# A fitted model's guesses for real and hypothetical materials

Calculations on the Pb (001)–BaO-ended BaTiO3 (001) (cubic perovskite type) interface with ML-r2SCAN+rVV10 (remark: this method failed a lab check) yield a reversible work per unit area to separate the interface into two free surfaces of 0.4 J/m^2.